Estimated by a model fitted to DFT

{"formula": "bulk hexagonal BN", "case": "Ti_B-Y_B pair", "xc": "estimated HSE06", "binding energy (positive if they attract) (Ti_B(-1) + Y_B(0) → Ti_B–Y_B(-1)) [eV]": 0.97}
{"formula": "hafnon, HfSiO4", "case": "Se on O's site next to interstitial Be", "xc": "ML-predicted HSE06", "fixed-charge binding energy (q = -3) [eV]": 0.94}
{"formula": "monoclinic Ga2O3", "case": "Li on Ga's site next to Na on Ga's site", "xc": "ML-HSE06", "remark": "shallow levels aren't counted", "position of the -3/-4 level above the VBM [eV]": 2.99}
{"formula": "α-Al2O3", "case": "Cl_O substitutional defect adjacent to S substituting for O", "xc": "ML-estimated HSE06", "binding energy (positive if they attract) (Cl_O(-1) + S_O(0) → Cl_O–S_O(-1)) [eV]": 0.64}
{"formula": "wurtzite ZnO", "case": "Zr substituting for Zn paired with S substituting for O at nearest-neighbour distance", "xc": "surrogate HSE06", "binding energy for E_F pinned at the conduction band's bottom [eV]": -0.23}
{"formula": "3C-SiC", "case": "diffusing Ca interstitials [+2]", "xc": "ML-predicted r2SCAN", "activation energy for migration [eV]": 2.26}
{"formula": "ZB InP", "case": "As_In-Mo_In pair", "xc": "ML-estimated HSE06", "binding energy associated with As_In(0) + Mo_In(+1) → As_In–Mo_In(+1) [eV]": 0.35}
{"formula": "rock-salt MgO", "case": "substitutional F on the O site as a nearest neighbour of the O vacancy", "xc": "estimated HSE06", "remark": "shallow levels aren't counted", "+2/+1 thermodynamic level (from VBM) [eV]": 3.3}
{"formula": "hexagonal La2O3", "case": "Al occupying one La site immediately neighbouring a single Ta atom replacing La", "xc": "surrogate HSE06", "remark": "shallow levels aren't counted", "(-1/-2) level measured from the valence band maximum [eV]": 5.05}
{"formula": "m-HfO2", "case": "interstitial N atom next to a single N atom replacing O", "xc": "surrogate HSE06", "remark": "shallow levels aren't counted", "+6/+4 thermodynamic level below the CBM [eV]": 5.16}
{"formula": "bulk 2H-WSe2", "case": "nearest-neighbour pair of a single Li interstitial and the Sc-on-W substitution", "xc": "ML-predicted HSE06", "remark": "shallow levels aren't counted", "transition level above valence band (0/-1) [eV]": 0.3}
{"formula": "wurtzite GaN", "case": "Sn_Ga substitution next to interstitial Mn", "xc": "surrogate HSE06", "remark": "shallow levels aren't counted", "location of ε(+2/+1) above the valence band edge [eV]": 1.8}
{"formula": "Cu2O", "sg": "Pn-3m", "case": "+3 state of interstitial As, cuprite", "xc": "ML-estimated HSE06", "migration barrier [eV]": 1.01}
{"formula": "wurtzite AlN", "case": "Fe_Al-Sb_Al complex", "xc": "ML-predicted HSE06", "binding energy (positive if they attract) (Fermi level at the conduction band's bottom) [eV]": 0.05}
{"formula": "α-quartz SiO2", "sg": "P3221", "case": "complex of Se replacing an O atom and interstitial Na", "xc": "ML-predicted HSE06", "binding energy (positive if they attract) (Se_O(0) + Na_i(+1) → Se_O–Na_i(+1)) [eV]": 0.03}
{"formula": "zinc-blende GaAs", "case": "complex of Zr substituting for Ga and interstitial Na", "xc": "ML-predicted HSE06", "binding energy for E_F pinned at the valence band's top [eV]": -0.24}
{"formula": "2H-WS2", "sg": "P63/mmc", "case": "1NN complex of the Mn_i defect with one Si atom in place of a host S atom", "xc": "ML-HSE06", "energy gain upon Si_S(-2) + Mn_i(+1) → Si_S–Mn_i(-1) [eV]": 1.72}
{"formula": "bixbyite Sc2O3", "case": "H_i interstitial beside a P_O substitution", "xc": "ML-HSE06", "pair binding energy at total charge -2 [eV]": -0.02}
{"formula": "tetragonal ZrO2", "case": "+3 state of Pd_int", "xc": "ML-estimated HSE06", "long-range migration barrier [eV]": 2.44}
{"formula": "In2O3", "case": "C(O) diffusing via V(O) in the 0 charge state, bixbyite", "xc": "ML-estimated HSE06", "migration enthalpy [eV]": 1.98}
{"formula": "rhombohedral LaAlO3", "sg": "R-3c", "case": "Fe at a site normally held by Al with the Mn_La substitutional defect as its nearest neighbour", "xc": "ML-HSE06", "binding energy for all-neutral constituents [eV]": 0.32}
{"formula": "zircon-type ZrSiO4", "case": "Fe on Si's site next to Ti on Si's site", "xc": "ML-estimated HSE06", "binding energy of the -1 complex [eV]": 0.09}
{"formula": "cubic diamond (C)", "case": "substitutional B on the C sublattice paired with interstitial F", "xc": "estimated HSE06", "remark": "shallow levels aren't counted", "thermodynamic -1/-2 level above the valence band [eV]": 1.68}
{"formula": "α-quartz GeO2", "case": "vacancy of O next to interstitial Cl", "xc": "ML-HSE06", "binding energy (positive if they attract) (v_O(+1) + Cl_i(+1) → v_O–Cl_i(+2)) [eV]": 1.2}
{"formula": "zinc-blende ZnTe", "case": "Be replacing a Zn atom paired with Sr at a Zn site", "xc": "ML-predicted HSE06", "complex binding energy, Be_Zn(0) + Sr_Zn(0) → Be_Zn–Sr_Zn(0) [eV]": 0.23}
{"formula": "diamond-cubic Ge", "case": "B_Ge-Pd_Ge complex", "xc": "surrogate HSE06", "remark": "shallow levels aren't counted", "transition level for -1/-2 relative to the VBM [eV]": 0.7}
{"formula": "molybdenite (MoS2)", "sg": "P63/mmc", "case": "nearest-neighbour pair of an interstitial Cu atom and a single Mn atom replacing Mo", "xc": "surrogate HSE06", "remark": "shallow levels aren't counted", "transition level above valence band (+1/0) [eV]": 0.31}
{"formula": "diamond cubic Si", "case": "complex of gold replacing a silicon atom and palladium at a silicon site", "xc": "ML-estimated HSE06", "remark": "shallow levels aren't counted", "ε(0/-1) − E_V [eV]": 0.6}
{"formula": "antiferrodistortive SrTiO3", "case": "Cl_O-Co_i pair", "xc": "ML-estimated HSE06", "remark": "shallow levels aren't counted", "+2/+1 level relative to the VBM [eV]": 3.32}
{"formula": "zinc-blende SiGe", "sg": "F-43m", "case": "vacancy on the Ge sublattice with one Co atom in an interstitial position as its nearest neighbour, an ordered alloy", "xc": "ML-HSE06", "pair binding energy at total charge -1 [eV]": 2}
{"formula": "anatase TiO2", "case": "phosphorus atom occupying an oxygen site paired with a Sr_Ti substitution", "xc": "ML-estimated HSE06", "binding energy (positive if they attract) (P_O(+7) + Sr_Ti(-2) → P_O–Sr_Ti(+5)) [eV]": 1.93}
{"formula": "fluorite CaF2", "case": "nearest-neighbour configuration of a single Si atom replacing F and Te at a site normally held by F", "xc": "estimated HSE06", "remark": "shallow levels aren't counted", "(+6/+4) level measured from the valence band maximum [eV]": 1.85}